A fitted model's guesses for possibly hypothetical materials (not calculations)

amorphous Ge58Hf42 oxynitride with 27% N; ML-r²SCAN with HSE06's shift (remark: a learned potential made the glass; this method failed a lab check); estimated Tauc gap energy ET 3.80 eV
monolayer WSSe (S side down) on Sn(100); ML-r²SCAN+rVV10; unrelaxed separation energy per unit area 0.39 J/m^2
CaGa3Ge (Cm); ML-DFT-r2SCAN; B0 57 GPa
Mn (elemental manganese) (No. 213), Sr in dilute solid solution; ML-DFT-r2SCAN; E_sol relative to the pure solute element 3.00 eV
melt-quenched amorphous AlBHfOx (Al:B:Hf = 51:33:16); ML-r²SCAN+rVV10 (remark: a learned potential made the glass); ρ 4.13 g cm⁻³
film of Ta0.8Ga0.2O2.3 on 4H-SiC; ML-r²SCAN with hybrid band edges (remark: a learned potential made the glass; this method failed a lab check); ΔEc (Ta0.8Ga0.2O2.3 relative to 4H-SiC) 0.42 eV
Cd2O(PO4) (No. 62); ML-DFT-HSE06; high-frequency dielectric constant 3.24
NaMnBr4 (No. 15); ML-r²SCAN+U; electron effective mass m* 4.0 mₑ
La2RhIr3P4 (No. 115); ML-DFT-r2SCAN; modulus of elasticity in shear 79 GPa
In2YN3 (No. 36), (100) face; ML-DFT-r2SCAN; VBM depth below vacuum 4.66 eV
BaLa2Zn3SnP5 (No. 156); ML-DFT-r2SCAN; electron-phonon resistivity at 300 K 68 μΩ cm
YFe2Zn3 (No. 63); ML-DFT-r2SCAN; ħω_p 2.81 eV
Eu/AlGaN2(10-10) interface; ML-r²SCAN with HSE06 band edges (remark: this method failed a lab check); barrier height ΦBn 1.81 eV
GaP (gallium monophosphide) (No. 186), Rh-on-Ga substitution (Rh_Ga), at the defect's most favorable μ limit; ML-r²SCAN with HSE06 band edges (remark: further charges may be stable); defect formation energy at mid-gap 2.23 eV
Nd2Ni3B5 (No. 5), (100) face; ML-DFT-r2SCAN; surface energy σ 1.73 J/m^2
LaCuAuGe2 (No. 119); ML-DFT-r2SCAN; ħω_p 4.67 eV